# Properties predicted by machine learning for materials that may not exist

Calculations on monolayer PtSe2 on CuZn(110) with ML-r2SCAN+rVV10 with HSE06 band edges (remark: this method failed a lab check) yield an n-type barrier height of 0.89 eV.